# Output of a DFT surrogate for known or invented materials (not calculations)

- Sr2CaTe3 (space group Immm): ML-r2SCAN r2SCAN band gap without spin-orbit coupling 2.1 eV